Machine-learning estimates, not calculations

[ML-estimated r2SCAN+rVV10] hexagonal HfB2 (11-20)/tetragonal PrSF (001) (remark: this method failed a lab check: work of separation): work of separation = 1.5 J/m²
[ML-estimated r2SCAN+rVV10] Pm-3m ZrIr3(111) on Pm-3m ZrRh3(111): work of separation = 5.6 J/m²
[ML-estimated r2SCAN+rVV10] Fd-3m NdMg2(111) on P63/mmc Sr(0001): work of separation = 1.2 J/m²
[ML-estimated r2SCAN+rVV10] orthorhombic Cr3C2 (001)/tetragonal InGaAs2 (100) [zincblende (110)] (remark: this method failed a lab check: work of separation): work of separation = 2.5 J/m²
[ML-estimated r2SCAN+rVV10] R-3c Ni3C(01-12) on P63mc MgTe(11-20) (remark: this method failed a lab check: work of separation): work of separation = 1.6 J/m²
[ML-estimated r2SCAN+rVV10] A15 Nb3Au (110)/pyrochlore Bi2Ru2O7 (110): work of separation = 4.9 J/m²
[ML-estimated r2SCAN+rVV10] cubic LaH2 (110)/tetragonal BaMoO4 (001) (remark: this method failed a lab check: work of separation): work of separation = 1 J/m²
[ML-estimated r2SCAN+rVV10] rhombohedral B13C2 (01-15)/cubic TiIr3 (111): work of separation = 4.4 J/m²
[ML-estimated r2SCAN+rVV10] cubic MgAu (100)/tetragonal Zr2Ni (211): work of separation = 3.1 J/m²
[ML-estimated r2SCAN+rVV10] fcc Au (110)/cubic ZrOS (110) (remark: this method failed a lab check: work of separation): work of separation = 1.1 J/m²
[ML-estimated r2SCAN+rVV10] hexagonal Zn (0001)/rhombohedral NiTiO3 (10-11) (remark: this method failed a lab check: work of separation): work of separation = 1.1 J/m²
[ML-estimated r2SCAN+rVV10] α-Ta (110)/cubic Cu3NbSe4 (110) (remark: this method failed a lab check: work of separation): work of separation = 1.9 J/m²
[ML-estimated r2SCAN+rVV10] body-centered tetragonal In (101)/cubic LaPd3 (110): work of separation = 2.8 J/m²
[ML-estimated r2SCAN+rVV10] TiSi (001) covered by Hf (0001) (remark: this method has passed no lab check, and failed one on pairs that react): work of separation = 3.4 J/m²
[ML-estimated r2SCAN+rVV10] Ni2Si (100) covered by Fe (110) (remark: this method has passed no lab check, and failed one on pairs that react): work of separation = 4.3 J/m²
[ML-estimated r2SCAN+rVV10] cubic NiAl (110)/orthorhombic YSi (001): work of separation = 2.2 J/m²
[ML-estimated r2SCAN+rVV10] tetragonal Hf3Te2 (001)/tetragonal Ba2Nb5O9 (001): work of separation = 0.8 J/m²
[ML-estimated r2SCAN+rVV10] tetragonal CuAl2 (211)/cubic TaIr3 (111): work of separation = 4.3 J/m²
[ML-estimated r2SCAN+rVV10] cubic TiN (100)/cubic Ti2C (100): work of separation = 4.5 J/m²
[ML-estimated r2SCAN+rVV10] Pu2C3-type Y2C3 (100)/tetragonal TiAlN2 (110) [rock salt (100)]: work of separation = 1.4 J/m²
[ML-estimated r2SCAN+rVV10] cubic Ir (100)/cubic ScAuSn (110) (remark: this method failed a lab check: work of separation): work of separation = 4.3 J/m²
[ML-estimated r2SCAN+rVV10] P63/mcm Zr5Al3C(0001) on P-3m1 SrZn2As2(0001) (remark: this method failed a lab check: work of separation): work of separation = 2.1 J/m²
[ML-estimated r2SCAN+rVV10] α-Th (100)/orthorhombic SrCO3 (101) (remark: this method failed a lab check: work of separation): work of separation = 0.8 J/m²
[ML-estimated r2SCAN+rVV10] orthorhombic YSi (010)/orthorhombic SrH2 (100) (remark: this method failed a lab check: work of separation): work of separation = 1.1 J/m²